A fitted model's guesses for materials that may not exist (not first-principles results).

| formula | theory | remark | density [g/cm³] |
|---|---|---|---|
| amorphous B₀.₅Si₀.₄Sn₀.₀₇Ca₀.₀₃O₁.₇₂ | ML-r2SCAN+rVV10 | a learned potential made the glass | 2.37 |